* LiZnHoO3 [Cmc21]: an ML model of a calculation of effective masses (r2SCAN on HSE06's structure, without spin-orbit coupling) mean hole mass 2.19 mₑ
* TlTi$_3$Sc$_7$O$_{17}$ [#146]: ML-r2SCAN hole mass 4.7 m_e
* Mg3FeSi4O12 [Pm]: ML-r2SCAN+U hole mass 36 m_e
* Bi$_2$NiFe$_2$Sb$_4$O$_{15}$ [#4]: ML-r2SCAN+U hole mass 19.7 m_e